| formula | space group | case | theory | electron effective mass [m_e] |
|---|---|---|---|---|
| LaMg2P3Zn | #194 | - | ML-DFT (r2SCAN) | 0.48 |
| Y2PdO4 | P4/ncc | - | ML-DFT (r2SCAN) | 1.20 |
| ordered Si0.5Ge0.5TeWO8 | #31 | - | ML-DFT (r2SCAN) | 0.81 |
| N3NaSi2 | #36 | - | ML-r2SCAN+rVV10 | 0.48 |
| C28H28MnCl6O12 | P-1 | - | ML-r2SCAN+rVV10 | 8.7 |
| H10N2O8S2Se10Zn | #2 | - | ML-r2SCAN+rVV10 | 2.8 |
| AlO4Pa | #166 | - | ML-DFT (r2SCAN) | 5.4 |
| Bi3K3P4S16 | #15 | - | ML-r2SCAN+rVV10 | 1.98 |
| Ba2I2MgO2 | #139 | - | ML-DFT (r2SCAN) | 0.48 |
| Cr3GeNb2O16W | #2 | - | ML-r2SCAN+U | 3.9 |
| NbPS5 | #19 | carriers: electrons | ML-HSE06 with spin-orbit coupling where it matters, over all directions | 1.76 |
| Ba3Gd2O8Zr | #164 | - | ML-r2SCAN+U | 0.80 |